Predictions of a model fitted to DFT for known or invented materials

Fm-3m Co2FeSi(110) on Fd-3m Si(111) by ML-r2SCAN+rVV10 (remark: this method failed a lab check) => work of separation 3.3 J/m²
trigonal PtSe2(0001) deposited on cubic GaAs(110) by ML-r2SCAN+rVV10 (remark: this method failed a lab check) => work of separation 0.3 J/m²
hexagonal ZnO(11-20) deposited on tetragonal WO3(001) by ML-r2SCAN+rVV10 (remark: this method failed a lab check) => work of separation 0.5 J/m²
cubic perovskite RbCaF3(110) deposited on cubic CaO(100) by ML-r2SCAN+rVV10 (remark: this method failed a lab check) => work of separation 0.6 J/m²
orthorhombic PtGe2(010) deposited on cubic TiO2(111) by ML-r2SCAN+rVV10 (remark: this method failed a lab check) => work of separation 0.8 J/m²
hexagonal Ti(10-10) deposited on orthorhombic NiSi(111) by ML-r2SCAN+rVV10 (remark: this method failed a lab check) => work of separation 4.9 J/m²
Pnma PtSi(011) on Pm-3m LaAlO3(110) by ML-r2SCAN+rVV10 (remark: this method failed a lab check) => work of separation 1.6 J/m²
monoclinic NdS2(010) deposited on tetragonal HgCdTe2(001) [zincblende (100)] by ML-r2SCAN+rVV10 (remark: this method failed a lab check) => work of separation 0.5 J/m²
B3 AlSb(110) deposited on hexagonal LaGa2(10-12) by ML-r2SCAN+rVV10 (remark: this method failed a lab check) => work of separation 1.6 J/m²
hexagonal ZnO(10-10) deposited on tetragonal SnO2(100) by ML-r2SCAN+rVV10 (remark: this method failed a lab check) => work of separation 1.2 J/m²
P63/mmc TaS2(0001) on Fm-3m PbS(110) by ML-r2SCAN+rVV10 (remark: this method failed a lab check) => work of separation 0.4 J/m²
cubic PbSe(110) deposited on cubic BAs(110) by ML-r2SCAN+rVV10 (remark: this method failed a lab check) => work of separation 0.8 J/m²
cubic La2Hf2O7(110) deposited on YSb(110) (F-43m) by ML-r2SCAN+rVV10 (remark: this method failed a lab check) => work of separation 0.8 J/m²
tetragonal NbTe4(100) deposited on TiSi2(021) (Cmcm) by ML-r2SCAN+rVV10 (remark: this method failed a lab check) => work of separation 0.9 J/m²
hexagonal Ti2AlC(0001) deposited on rhombohedral GeSb2Te4(0001) by ML-r2SCAN+rVV10 (remark: this method failed a lab check) => work of separation 2.5 J/m²
orthorhombic ScAlN2(100) [wurtzite (11-20)] deposited on cubic C(100) by ML-r2SCAN+rVV10 (remark: this method failed a lab check) => work of separation 3.3 J/m²
face-centered cubic Pt(111) deposited on trigonal La2O3(0001) by ML-r2SCAN+rVV10 (remark: this method failed a lab check) => work of separation 1.4 J/m²
P21/c NdS2(100) on Pnma SrY2O4(100) by ML-r2SCAN+rVV10 (remark: this method failed a lab check) => work of separation 0.8 J/m²
Pnma PdSi(111) on F-43m GaN(100) by ML-r2SCAN+rVV10 (remark: this method failed a lab check) => work of separation 3.7 J/m²
full-Heusler Co2FeSi(110) deposited on fcc Cu(111), fit 3 by ML-r2SCAN+rVV10 (remark: this method failed a lab check) => work of separation 3.7 J/m²
cubic K2SiF6(110) deposited on tetragonal SnO2(100) by ML-r2SCAN+rVV10 (remark: this method failed a lab check) => work of separation 0.5 J/m²
trigonal PtS2(0001) deposited on cubic NbRuSb(110) by ML-r2SCAN+rVV10 (remark: this method failed a lab check) => work of separation 1.3 J/m²
cubic GaP(110) deposited on tetragonal Ba2CaWO6(001), fit 2 by ML-r2SCAN+rVV10 (remark: this method failed a lab check) => work of separation 0.9 J/m²
hexagonal MoN(10-10) deposited on cubic K2PtCl6(111) by ML-r2SCAN+rVV10 (remark: this method failed a lab check) => work of separation 1.0 J/m²
cubic SrO(100) deposited on trigonal HfS2(0001) by ML-r2SCAN+rVV10 (remark: this method failed a lab check) => work of separation 0.4 J/m²
rhombohedral Bi(01-12) deposited on hexagonal NiAs(10-10) by ML-r2SCAN+rVV10 (remark: this method failed a lab check) => work of separation 0.8 J/m²
hexagonal AuSn(10-10) deposited on SiO2(001) (P4_12_12) by ML-r2SCAN+rVV10 (remark: this method failed a lab check) => work of separation 1.3 J/m²
P63mc MoN(10-10) on P63/m Ca5P3O12F(0001) by ML-r2SCAN+rVV10 (remark: this method failed a lab check) => work of separation 1.1 J/m²
Immm Nb3B4(001) on F-43m GaSb(110) by ML-r2SCAN+rVV10 (remark: this method failed a lab check) => work of separation 2.6 J/m²
cubic Fe(100) deposited on orthorhombic SrN6(011) by ML-r2SCAN+rVV10 (remark: this method failed a lab check) => work of separation 1.3 J/m²
CsCl-type PrMg(100) deposited on rhombohedral Al2O3(0001) by ML-r2SCAN+rVV10 (remark: this method failed a lab check) => work of separation 2.1 J/m²
F-43m SiGe(110) on Pca21 ZrO2(100), fit 4 by ML-r2SCAN+rVV10 (remark: this method failed a lab check) => work of separation 1.4 J/m²